Predictions of a model fitted to DFT for known or invented materials (not simulated directly):

Task: estimate the ML-r2SCAN meta-GGA result for YNi3 on SiGe(110).
Answer: interface energy -0.4 J/m²

Task: estimate the ML-r2SCAN meta-GGA result for the Ti3SiC2/InAs(110) interface.
Answer: interface energy -0.7 J/m²

Task: estimate the ML-r2SCAN meta-GGA result for YIr2 on AlGaSb2(110).
Answer: interface energy 0.4 J/m²

Q: What does ML-r2SCAN meta-GGA give for the Ru/AlGaN2(000-1) interface?
A: The interface energy is 2.6 J/m².

Q: What does ML-r2SCAN meta-GGA give for the Hf5Ga3/H-terminated diamond(111) interface?
A: The interface energy is 0.7 J/m².

Task: estimate the ML-r2SCAN meta-GGA result for V3Ir on β-Ga2O3(100).
Answer: interface energy 0.3 J/m²

Task: estimate the ML-r2SCAN meta-GGA result for the CuAl2/H-terminated diamond(110) interface.
Answer: interface energy 0.4 J/m²

Task: estimate the ML-r2SCAN meta-GGA result for CuGa2 on Si(111).
Answer: interface energy 0.7 J/m²

Task: estimate the ML-r2SCAN meta-GGA result for the V3Ir/Si(110) interface, with F segregated at the interface.
Answer: interface energy -0.3 J/m²

Task: estimate the ML-r2SCAN meta-GGA result for TaPd3 on CdS(0001).
Answer: interface energy 0.8 J/m²

Task: estimate the ML-r2SCAN meta-GGA result for the PtSi/H-terminated diamond(111) interface.
Answer: interface energy 0.3 J/m²

Task: estimate the ML-r2SCAN meta-GGA result for the FeB4/Ge(110) interface.
Answer: interface energy 1.5 J/m²

Q: What does ML-r2SCAN meta-GGA give for the LaH2/3C-SiC(110) interface?
A: The interface energy is 1.7 J/m².

Task: estimate the ML-r2SCAN meta-GGA result for the Zr3In/O-terminated diamond(111) interface.
Answer: interface energy -6.5 J/m²

Task: estimate the ML-r2SCAN meta-GGA result for the MoNi3/AlSb(110) interface.
Answer: interface energy 0.5 J/m²

Task: estimate the ML-r2SCAN meta-GGA result for the YIr/GaP(001) interface.
Answer: interface energy -0.3 J/m²